Machine-learning estimates, not calculations

ML-estimated r2SCAN+rVV10 run on Pm-3m ScF3(100) with an I4/mmm ZrAl3(001) overlayer (remark: this method failed a lab check: work of separation) finished: work of separation = 0.78 J m-2